Estimated by a model fitted to DFT

Task: estimate the ML-predicted r2SCAN+rVV10 result for a film of P6/mmm YB2(10-11) on Pm-3n Nb3Au(100).
Answer: ideal work of separation (W_sep) 3.36 J/m^2

Q: What does ML-predicted r2SCAN+rVV10 give for a film of Ima2 Sr2In2O5(100) on Pm-3m KMgH3(110)?
A: The ideal work of separation (W_sep) is 2.12 J/m^2.